Machine-learning estimates, not calculations

{"compound": "hexagonal Pd₂Si (112̄1)/hexagonal SrAg₅ (101̄0)", "method": "ML-r2SCAN+rVV10", "work of separation [J/m²]": 2.3}
{"compound": "monoclinic TaS₃ (101̄)/trigonal ZrS₂ (0001)", "method": "ML-r2SCAN+rVV10", "remark": "this method failed a lab check: work of separation", "work of separation [J/m²]": 0.2}
{"compound": "Ni(001) on Ta-ended TaN(0001) (tungsten carbide structure)", "method": "ML-r2SCAN+rVV10", "remark": "this method has passed no lab check, and failed one on pairs that react", "work of separation [J/m²]": 6.2}
{"compound": "cubic ZrC (100)/cubic Li₂S (111)", "method": "ML-r2SCAN+rVV10", "remark": "this method failed a lab check: work of separation", "work of separation [J/m²]": 0.8}
{"compound": "marcasite-type CuSe₂ (101)/tetragonal TiAl₃ (001)", "method": "ML-r2SCAN+rVV10", "work of separation [J/m²]": 2.7}
{"compound": "tetragonal W₅Si₃ (100)/TiSi₂ (111) [Fddd]", "method": "ML-r2SCAN+rVV10", "work of separation [J/m²]": 3}
{"compound": "rhombohedral HgIn (011̄2)/tetragonal SnO₂ (110)", "method": "ML-r2SCAN+rVV10", "remark": "this method failed a lab check: work of separation", "work of separation [J/m²]": 1.1}
{"compound": "fcc Pd (111)/cubic TaIr₃ (111)", "method": "ML-r2SCAN+rVV10", "work of separation [J/m²]": 5}
{"compound": "tetragonal Mo₅Ge₃ (100)/rhombohedral Al₂O₃ (011̄2)", "method": "ML-r2SCAN+rVV10", "remark": "this method failed a lab check: work of separation", "work of separation [J/m²]": 1.5}
{"compound": "cubic YH₂ (111)/bcc Cs (110)", "method": "ML-r2SCAN+rVV10", "work of separation [J/m²]": 0.4}
{"compound": "rutile IrO₂ (101)/monoclinic TaSb₂ (101̄)", "method": "ML-r2SCAN+rVV10", "work of separation [J/m²]": 2.4}
{"compound": "Al-terminated Nb₂AlC (0001) (211 MAX structure)/Na (110) interface", "method": "ML-r2SCAN+rVV10", "remark": "this method has passed no lab check, and failed one on pairs that react", "work of separation [J/m²]": 1.2}
{"compound": "MAX-phase Zr₂InN (0001)/fcc Ni (110)", "method": "ML-r2SCAN+rVV10", "work of separation [J/m²]": 4.8}
{"compound": "orthorhombic Pt₂Ge₃ (100)/bcc V (110)", "method": "ML-r2SCAN+rVV10", "work of separation [J/m²]": 4}
{"compound": "cubic GaP (110)/cubic Ag₂O (110)", "method": "ML-r2SCAN+rVV10", "work of separation [J/m²]": 1.5}
{"compound": "CrB-type NiB (111)/rhombohedral Y₂C (101̄4)", "method": "ML-r2SCAN+rVV10", "work of separation [J/m²]": 3.3}
{"compound": "Fe(110) on CeO2(111) (fluorite structure)", "method": "ML-r2SCAN+rVV10", "remark": "this method failed a lab check: a work of adhesion's change between two substrates", "work of separation [J/m²]": 2.2}
{"compound": "NaCl (110) (rock salt structure)/TiN (001) interface", "method": "ML-r2SCAN+rVV10", "remark": "this method failed a lab check: a work of adhesion's change between two substrates", "work of separation [J/m²]": 0.4}
{"compound": "cubic MgPd (110)/tetragonal Cu₂HgGeS₄ (110)", "method": "ML-r2SCAN+rVV10", "remark": "this method failed a lab check: work of separation", "work of separation [J/m²]": 1.6}
{"compound": "cubic SrCl₂ (110)/rhombohedral Al₂O₃ (011̄2)", "method": "ML-r2SCAN+rVV10", "work of separation [J/m²]": 0.6}
{"compound": "I4/mcm Ba3TiS5(001) on Pm-3m SrZrO3(100)", "method": "ML-r2SCAN+rVV10", "work of separation [J/m²]": 1}
{"compound": "hexagonal Nd (0001)/cubic TiN (100)", "method": "ML-r2SCAN+rVV10", "work of separation [J/m²]": 1.6}
{"compound": "I41/amd MoB(001) on Fm-3m HoN(100)", "method": "ML-r2SCAN+rVV10", "remark": "this method failed a lab check: work of separation", "work of separation [J/m²]": 2}
{"compound": "Cmc21 Rb2S3(110) on Pmn21 Cu2ZnSiS4(010)", "method": "ML-r2SCAN+rVV10", "work of separation [J/m²]": 0.5}